Estimates for ideal, clean interfaces

Task: estimate the ML-estimated r2SCAN+rVV10 result for the AlPO4(10−12)/La(001) interface (remark: this method failed a lab check: a work of adhesion's change between two substrates).
Answer: W_sep 1.3 J m⁻²